Output of a DFT surrogate (not first-principles results).

SrMgB₂Te₅ (Cmm2, orthorhombic), Te vacancy (V_Te) / ML-DD-RSH-CAM (remark: further charges may be stable) / trap level E_t − E_v (0/−1) 1.79 eV
LiAg₂VS₄ (Pmn2₁, orthorhombic), Li vacancy (Vac_Li) / ML-r2SCAN+rVV10 with HSE06 band edges (remark: further charges may be stable) / trap level E_t − E_v (0/−1) 0.16 eV
SrLaSbTe (R3m, rhombohedral), Sm incorporated on the La sublattice (Sm_La) / ML-r2SCAN+rVV10 with HSE06 band edges (remark: further charges may be stable; 4f levels left out) / trap level E_t − E_v (0/−1) 1.27 eV
Y4TeS5 (C2/m), S on Y's site / ML-r2SCAN+rVV10 with HSE06 band edges (remark: further charges may be stable) / trap level E_t − E_v (0/−1) 0.67 eV
MgCN₂ (R3̄m, rhombohedral), Li incorporated on the Mg sublattice (Li_Mg) / ML-r2SCAN with HSE06 band edges (remark: further charges may be stable) / trap level E_t − E_v (0/−1) 0.82 eV
La3AlO6 (Cmc21), Zn on Al's site / ML-HSE06 hybrid DFT (remark: further charges may be stable) / trap level E_t − E_v (0/−1) 0.87 eV
ordered ZnSe₀.₇₅S₀.₂₅ (P4̄3m, cubic), N incorporated on the S sublattice (N_S) / ML-r2SCAN with HSE06 band edges (remark: further charges may be stable) / trap level E_t − E_v (0/−1) 0.12 eV
IrSbAs (P2₁/c, monoclinic), Ir vacancy (V_Ir) / ML-HSE06 hybrid DFT (remark: further charges may be stable) / trap level E_t − E_v (0/−1) 0.61 eV
Cu₂ZnSiSe₂S₂ (C2, monoclinic), N incorporated on the Se sublattice (N_Se) / ML-r2SCAN with HSE06 band edges (remark: further charges may be stable) / trap level E_t − E_v (0/−1) 0.44 eV
HfS2 (P-3m1), Ti on Hf's site / ML-r2SCAN+rVV10 with HSE06 band edges (remark: further charges may be stable) / trap level E_t − E_v (0/−1) 1.55 eV
Na₂HfSi₂O₇ (P1̄, triclinic), In incorporated on the Si sublattice (In_Si) / ML-HSE06 hybrid DFT (remark: further charges may be stable) / trap level E_t − E_v (0/−1) 1.34 eV
Ag₆SbAsSe₆ (R3̄, rhombohedral), interstitial As (Asᵢ) / ML-HSE06 hybrid DFT (remark: further charges may be stable) / trap level E_t − E_v (0/−1) 0.58 eV
Nb₂PS₁₀ (P2₁2₁2, orthorhombic), Se incorporated on the S sublattice (Se_S) / ML-r2SCAN+rVV10 with HSE06 band edges (remark: further charges may be stable) / trap level E_t − E_v (0/−1) 2.23 eV
Li₄GeO₄ (Cmcm, orthorhombic), Al incorporated on the Ge sublattice (Al_Ge) / ML-HSE06 hybrid DFT (remark: further charges may be stable) / trap level E_t − E_v (0/−1) 1.50 eV
AgCdV2Te4 (I-4), Cd vacancy / ML-DD-RSH-CAM (remark: further charges may be stable) / trap level E_t − E_v (0/−1) 0.24 eV
Cu2ZnSeS4 (Pmn21), Li on Zn's site / ML-HSE06 hybrid DFT (remark: further charges may be stable) / trap level E_t − E_v (0/−1) 0.06 eV
MnSnAs₄Se₉S (Cc, monoclinic), antisite Sn on the As sublattice (Sn_As) / ML-r2SCAN+rVV10 with HSE06 band edges (remark: further charges may be stable) / trap level E_t − E_v (0/−1) 0.48 eV
InHoN₂ (Pmc2₁, orthorhombic), Zr incorporated on the Ho sublattice (Zr_Ho) / ML-HSE06 hybrid DFT (remark: further charges may be stable; 4f levels left out) / trap level E_t − E_v (0/−1) 2.27 eV
Al₄Se₉ (Pca2₁, orthorhombic), Al vacancy (V_Al) / ML-r2SCAN+rVV10 with HSE06 band edges (remark: further charges may be stable) / trap level E_t − E_v (0/−1) 0.70 eV
GaAsO₄ (P3₁21, trigonal), Cu incorporated on the As sublattice (Cu_As) / ML-r2SCAN with HSE06 band edges (remark: further charges may be stable) / trap level E_t − E_v (0/−1) 2.73 eV
HfSnSi₂O₇ (C2, monoclinic), vanadium incorporated on the Hf sublattice / ML-r2SCAN with HSE06 band edges (remark: further charges may be stable) / trap level E_t − E_v (0/−1) 1.28 eV
Al2Se3 (Cc), F on Se's site / ML-r2SCAN with HSE06 band edges (remark: further charges may be stable) / trap level E_t − E_v (0/−1) 2.00 eV
HfO₂ (P2₁/c, monoclinic), C incorporated on the O sublattice (C_O) / ML-PBE0 (remark: further charges may be stable) / trap level E_t − E_v (0/−1) 3.56 eV
Ca2C3 (Fdd2), S on C's site / ML-r2SCAN with HSE06 band edges (remark: further charges may be stable) / trap level E_t − E_v (0/−1) 1.42 eV
ordered Hg₀.₁₂₅Cd₀.₈₇₅Te (F4̄3m, cubic), Au incorporated on the Cd sublattice (Au_Cd) / ML-r2SCAN+rVV10 with HSE06 band edges (remark: further charges may be stable) / trap level E_t − E_v (0/−1) 0.31 eV
sinoite (Si₂ON₂), As incorporated on the Si sublattice (As_Si) / ML-HSE06 hybrid DFT (remark: further charges may be stable) / trap level E_t − E_v (0/−1) 3.71 eV
Na₃AlAs₂ (Ibam, orthorhombic), Ni incorporated on the Na sublattice (Ni_Na) / ML-HSE06 hybrid DFT (remark: further charges may be stable) / trap level E_t − E_v (0/−1) 1.34 eV
Ca₂GeO₄ (Pbam, orthorhombic), Al incorporated on the Ge sublattice (Al_Ge) / ML-DD-RSH-CAM (remark: further charges may be stable) / trap level E_t − E_v (0/−1) 2.14 eV
PrOCl (P4/nmm), Cl vacancy / ML-DD-RSH-CAM (remark: further charges may be stable; 4f levels left out) / trap level E_t − E_v (0/−1) 6.19 eV
GeIr2O5 (P-1), Ir vacancy / ML-HSE06 hybrid DFT (remark: further charges may be stable) / trap level E_t − E_v (0/−1) 0.62 eV
ordered MgSe₀.₂S₀.₈ (C2/m, monoclinic), N incorporated on the Se sublattice (N_Se) / ML-HSE06 hybrid DFT (remark: further charges may be stable) / trap level E_t − E_v (0/−1) 0.44 eV
BaMg₅As₄ (P3̄m1, trigonal), Li incorporated on the Mg sublattice (Li_Mg) / ML-r2SCAN with HSE06 band edges (remark: further charges may be stable) / trap level E_t − E_v (0/−1) 0.00 eV